Predictions of a model fitted to DFT for possibly hypothetical materials (not first-principles results).

amorphous Mo51La19B26W4 by ML-r²SCAN (remark: a learned potential made the glass) => formation energy 0.10 eV/atom
amorphous Sr0.9Lu0.1O1.05 by ML-r²SCAN+rVV10 (remark: a learned potential made the glass) => formation energy -2.96 eV/atom
amorphous Zr0.51W0.3Sr0.19O2.11 by ML-r²SCAN+rVV10 (remark: a learned potential made the glass) => formation energy -3.12 eV/atom
amorphous Na0.36Si0.33Al0.31O1.3 by ML-r²SCAN+rVV10 (remark: a learned potential made the glass) => formation energy -2.88 eV/atom
amorphous Zr46B23Fe17Hf14 by ML-r²SCAN (remark: a learned potential made the glass) => formation energy -0.12 eV/atom
amorphous Sn65Co35 oxide by ML-r²SCAN+rVV10 (remark: a learned potential made the glass) => formation energy -1.74 eV/atom
amorphous Ti0.69Si0.16Al0.15O1.93 by ML-r²SCAN+rVV10 (remark: a learned potential made the glass) => formation energy -3.21 eV/atom
amorphous Ge0.49Te0.12Se0.39 by ML-r²SCAN+rVV10 (remark: a learned potential made the glass) => formation energy -0.07 eV/atom
amorphous silicon aluminum tungsten oxynitride (Al/(Si+Al+W) = 0.14, W/(Si+Al+W) = 0.08, N/(N+O) = 0.43) by ML-r²SCAN+rVV10 (remark: a learned potential made the glass) => formation energy -2.04 eV/atom
amorphous P0.81La0.12Si0.07O2.34 by ML-r²SCAN+rVV10 (remark: a learned potential made the glass) => formation energy -2.51 eV/atom
amorphous tantalum aluminum hafnium zirconium oxynitride (Al/(Ta+Al+Hf+Zr) = 0.25, Hf/(Ta+Al+Hf+Zr) = 0.25, Zr/(Ta+Al+Hf+Zr) = 0.17, N/(N+O) = 0.5) by ML-r²SCAN+rVV10 (remark: a learned potential made the glass) => formation energy -2.38 eV/atom
amorphous Ti0.54Ta0.32Si0.14O2.16 by ML-r²SCAN+rVV10 (remark: a learned potential made the glass) => formation energy -3.14 eV/atom
amorphous Al0.5P0.19Na0.17La0.14O1.52 by ML-r²SCAN+rVV10 (remark: a learned potential made the glass) => formation energy -3.08 eV/atom
amorphous Sr0.87Si0.13O1.13 by ML-r²SCAN+rVV10 (remark: a learned potential made the glass) => formation energy -3.06 eV/atom
amorphous Te0.72Sn0.2Hf0.08O2 by ML-r²SCAN+rVV10 (remark: a learned potential made the glass) => formation energy -1.44 eV/atom
amorphous Si0.57Ge0.3W0.13O2.13 by ML-r²SCAN+rVV10 (remark: a learned potential made the glass) => formation energy -2.47 eV/atom
amorphous La65Zr24Si11 oxide by ML-r²SCAN+rVV10 (remark: a learned potential made the glass) => formation energy -3.66 eV/atom
melt-quenched amorphous InSnGeWOx (In:Sn:Ge:W = 36:34:17:13) by ML-r²SCAN+rVV10 (remark: a learned potential made the glass) => formation energy -1.83 eV/atom
amorphous Zn0.67W0.22Ge0.11O1.55 by ML-r²SCAN+rVV10 (remark: a learned potential made the glass) => formation energy -1.84 eV/atom
amorphous In0.18Ge0.04Si0.13Te0.65 by ML-r²SCAN+rVV10 (remark: a learned potential made the glass) => formation energy -0.12 eV/atom
amorphous silicon aluminum oxynitride (Al/(Si+Al) = 0.4, N/(N+O) = 0.6) by ML-r²SCAN+rVV10 (remark: a learned potential made the glass) => formation energy -1.87 eV/atom
amorphous Si0.62La0.22Mg0.1Ta0.06O1.82 by ML-r²SCAN+rVV10 (remark: a learned potential made the glass) => formation energy -3.17 eV/atom
amorphous hafnium zirconium silicon oxynitride (Zr/(Hf+Zr+Si) = 0.31, Si/(Hf+Zr+Si) = 0.17, N/(N+O) = 0.1) by ML-r²SCAN+rVV10 (remark: a learned potential made the glass) => formation energy -3.35 eV/atom
amorphous Zr0.35Si0.32Hf0.2P0.13O2.06 by ML-r²SCAN+rVV10 (remark: a learned potential made the glass) => formation energy -3.26 eV/atom